Estimated by a model fitted to DFT

the Fm-3m ThP(100)/Pm-3m NiAl(110) interface was studied in surrogate r²SCAN+rVV10, where its work of separation per unit area equals 2 J/m².